Estimated by a model fitted to DFT

surrogate r2SCAN+rVV10 run on cubic NbRh3(111)/cubic AcH2(111) stack finished: work of separation = 2.73 J/m²